Fm-3m HfC(100) on Pnma YAlO3(001), fit 2 was studied in ML-r2SCAN+rVV10 with HSE06 band edges (remark: this method failed a lab check), where its electron injection barrier equals 3.6 eV. Within ML-r2SCAN+rVV10 with HSE06 band edges, CdSe (110) (F-43m) with a La4Ti3O12 (01-12) (R-3) overlayer is found to have a valence band offset (La4Ti3O12 relative to CdSe) of -1.5 eV. Within ML-r²SCAN, the (101) surface plane of Ba3Mg2Zn (space group P4/mmm) is found to have a surface formation energy of 0.5 J/m^2. ZrV2Mo (space group Immm) was studied in ML-r²SCAN, where its formation energy from the elements equals 0.0 eV atom⁻¹. non-crystalline 69.1ZrO<sub>2</sub>·21.2Bi<sub>2</sub>O<sub>3</sub>·9.7TiO<sub>2</sub> was studied in ML-r2SCAN+rVV10 (remark: a learned potential made the glass), where its Young's modulus equals 93 GPa. Within ML-r2SCAN, quasi-harmonic to first order, ScNb2Zn2N4 (space group P-3m1) is found to have a r2SCAN-calculated average linear thermal expansivity at T = 300 K of 9 ppm/K. Within ML-r²SCAN, BaMg2Pd3 (space group P6/mmm) is found to have a bare plasma frequency ωpl of 4.8 eV. Within ML-r²SCAN, the (100) surface plane of NdAsSe (space group Pnma) (remark: 4f levels left out) is found to have an ionization potential of 5.3 eV. The (100) surface plane of YMo3P4 (space group Pm-3m) was studied in ML-BEEF-vdW, on RPBE's structures, where its adsorption energy ΔE_O calculated with the BEEF-vdW functional equals -0.7 eV. a ScNi2/c-BN (110) Schottky junction was studied in ML-r²SCAN, where its interface energy E_int equals 3.1 J/m^2. Within ML-r2SCAN+rVV10, PtSi (011) (Pnma) covered by Mo3Al2C (100) (P4_132) (remark: this method failed a lab check) is found to have a work of separation of 3.3 J/m^2. Within ML-r2SCAN on a learned potential's paths, oxygen vacancy (V_{O}) diffusion in GdCO (space group C2/m) (ion charge: -2, path: the easiest) is found to have a diffusion energy barrier of 0.6 eV. Within ML-r2SCAN with hybrid band edges, amorphous La0.5Zr0.5O1.27N0.32/GaN (remark: a learned potential made the glass; this method failed a lab check) is found to have a CBO (La0.5Zr0.5O1.27N0.32 relative to GaN) of 1.3 eV. Within ML-r²SCAN, Co2AlSi3 (space group Pn-3m) is found to have a bare plasma frequency ωpl of 4.6 eV. Within ML-r2SCAN with HSE06's shift, amorphous S40Hf40Y20 oxynitride with 13% N (remark: a learned potential made the glass; this method failed a lab check) is found to have an estimated optical band gap (Tauc) of 4.7 eV. Within ML-r²SCAN, BaAs2O6 (space group P-31m) is found to have a hole effective mass of 4 m_0. Within ML-r²SCAN, TiLu2SnO6 (space group R-3) is found to have a conduction-band effective mass of 3 m_0. Within ML-HSE06 + spin-orbit coupling, Al0.25Ga0.75As0.625P0.375/In0.4375Ga0.5625As0.6875Sb0.3125 on GaAs(001) (remark: this method failed a lab check) is found to have a conduction band offset (In0.4375Ga0.5625As0.6875Sb0.3125 relative to Al0.25Ga0.75As0.625P0.375) of -0.5 eV. amorphous In64Al20Zn8Ga8 oxide was studied in ML-r2SCAN+rVV10 (remark: a learned potential made the glass), where its Young's modulus equals 112 GPa. Within ML-r²SCAN, sulfur in copper at 700 K is found to have a grain boundary segregation free energy of -1.0 eV. FeAl6 (001) (Cmcm) on BN (0001) (P6_3/mmc) was studied in ML-r2SCAN+rVV10 with HSE06 band edges (remark: this method failed a lab check), where its electron injection barrier equals 2.7 eV. Within ML-r²SCAN, the (10-11) surface plane of Rh2InSb (space group P-6m2) is found to have a surface formation energy of 1.3 J/m^2. amorphous Al0.7Ga0.3O1.5/1L-MoSe2 was studied in ML-r2SCAN with hybrid band edges (remark: a learned potential made the glass; this method failed a lab check), where its CBO (Al0.7Ga0.3O1.5 relative to MoSe2) equals 0.9 eV. Within ML-r2SCAN+rVV10 with HSE06 band edges, TmIn3 (100) (Pm-3m) on CaTiO3 (100) (Pnma) (remark: this method failed a lab check; 4f levels left out) is found to have an electron injection barrier of 0.2 eV.